At the ML-r²SCAN+rVV10 level, tetragonal Zr2Si(101) deposited on cubic InP(111)B (remark: this method failed a lab check) shows a work of separation of 2.9 J/m².
According to ML-r²SCAN+rVV10, Fm-3m Co2FeAl(100) on Cmcm CaPtO3(110) (remark: this method failed a lab check) has a work of separation of 3.9 J/m².
According to ML-r²SCAN+rVV10, antiperovskite Ti3AlC(111) deposited on hexagonal Si3N4(10-10) (remark: this method failed a lab check) has a work of separation of 3.8 J/m².
At the ML-r²SCAN+rVV10 level, tetragonal AgTcO4(101) deposited on rock-salt MgO(100) (remark: this method failed a lab check) shows a work of separation of 0.7 J/m².
At the ML-r²SCAN+rVV10 level, tetragonal NbAs(101) deposited on tetragonal ZrO2(101), lattice match 2 (remark: this method failed a lab check) shows a work of separation of 1.4 J/m².
According to ML-r²SCAN+rVV10, Fm-3m HfC(100) on P63/mmc Nb4AlC3(0001) (remark: this method failed a lab check) has a work of separation of 3.3 J/m².
According to ML-r²SCAN+rVV10, hexagonal Hf(10-11) deposited on rhombohedral B(11-20) (remark: this method failed a lab check) has a work of separation of 4.4 J/m².
According to ML-r²SCAN+rVV10, fcc Pt(100) deposited on tetragonal La2O2Te(102) (remark: this method failed a lab check) has a work of separation of 1.8 J/m².
At the ML-r²SCAN+rVV10 level, orthorhombic Y3GaO6(110) deposited on cubic LaAlO3(110) (remark: this method failed a lab check) shows a work of separation of 1.8 J/m².
At the ML-r²SCAN+rVV10 level, orthorhombic YAlO3(100) deposited on cubic Ge(110) (remark: this method failed a lab check) shows a work of separation of 1.2 J/m².
At the ML-r²SCAN+rVV10 level, orthorhombic Cs2Se3(110) deposited on monazite-type LaVO4(001) (remark: this method failed a lab check) shows a work of separation of 0.4 J/m².
According to ML-r²SCAN+rVV10, cubic NiAl(110) deposited on hexagonal Co(0001) (remark: this method failed a lab check) has a work of separation of 4.0 J/m².
At the ML-r²SCAN+rVV10 level, rhombohedral Ni3Se2(10-11) deposited on rhombohedral ZnPtF6(01-12) (remark: this method failed a lab check) shows a work of separation of 0.5 J/m².
According to ML-r²SCAN+rVV10, Cmcm ScSi(001) on P63mc CdS(11-20) (remark: this method failed a lab check) has a work of separation of 1.1 J/m².
According to ML-r²SCAN+rVV10, α-W(110) deposited on cubic InP(110) (remark: this method failed a lab check) has a work of separation of 2.9 J/m².
At the ML-r²SCAN+rVV10 level, hexagonal VP(10-10) deposited on monoclinic In2Ge2O7(110), lattice match 2 (remark: this method failed a lab check) shows a work of separation of 1.2 J/m².
According to ML-r²SCAN+rVV10, B1 NaI(100) deposited on kesterite Cu2ZnSnS4(100) (remark: this method failed a lab check) has a work of separation of 0.2 J/m².
According to ML-r²SCAN+rVV10, hexagonal Cr2AlC(0001) deposited on tetragonal Si3Ge(112) [diamond structure (110)] (remark: this method failed a lab check) has a work of separation of 4.1 J/m².
At the ML-r²SCAN+rVV10 level, B2 TiTc(111) deposited on hexagonal MoTe2(0001) (remark: this method failed a lab check) shows a work of separation of 1.7 J/m².
At the ML-r²SCAN+rVV10 level, cubic MgS(100) deposited on cubic FeCo(110) (remark: this method failed a lab check) shows a work of separation of 1.5 J/m².
According to ML-r²SCAN+rVV10, B20 PdGa(100) deposited on tetragonal CuAu(001) (remark: this method failed a lab check) has a work of separation of 3.0 J/m².
At the ML-r²SCAN+rVV10 level, tetragonal Ba2Nb5O9(001) deposited on fcc Cu(100), lattice match 3 (remark: this method failed a lab check) shows a work of separation of 1.4 J/m².
According to ML-r²SCAN+rVV10, NaCl-type ThSe(100) deposited on cubic C(100) (remark: this method failed a lab check) has a work of separation of 3.3 J/m².
According to ML-r²SCAN+rVV10, Cmc21 ZrGeTe4(010) on Fm-3m ZrO2(111) (remark: this method failed a lab check) has a work of separation of 0.3 J/m².